ML-r2SCAN+rVV10 predicts that Ca6Bi3P (C2/m) has an estimated VBM–CBM gap of 0.99 eV.
ML-r2SCAN+rVV10 predicts that NiRh3Se8 (C2/m) has an estimated VBM–CBM gap of 0.00 eV.
ML-r2SCAN gives Cs4TeS5 (P21/m) an estimated VBM–CBM gap of 1.59 eV.
ML-r2SCAN gives Ca2HoZn7Ga (P4) (remark: 4f levels left out) an estimated VBM–CBM gap of 0.00 eV.
ML-r2SCAN gives CrAg8Al2 (C2/m) an estimated VBM–CBM gap of 0.00 eV.
ML-r2SCAN gives Li4LaNb12Al12 (I-43m) an estimated VBM–CBM gap of 0.00 eV.
ML-r2SCAN gives TiAlTeSe2Cl (C2) an estimated VBM–CBM gap of 0.47 eV.
ML-r2SCAN+rVV10 predicts that C7H5KO5S (P-1) has an estimated VBM–CBM gap of 3.70 eV.
ML-r2SCAN gives FeCu5Y6 (Immm) an estimated VBM–CBM gap of 0.00 eV.
ML-optB86b-vdW gives lead(IV) sulfide (P63mc) an estimated VBM–CBM gap of 0.13 eV.
ML-r2SCAN gives Al2Zr3N6 (R3) an estimated VBM–CBM gap of 2.03 eV.
ML-r2SCAN+rVV10 gives CsSrMg6Sb3As2 (R3m) an estimated VBM–CBM gap of 1.09 eV.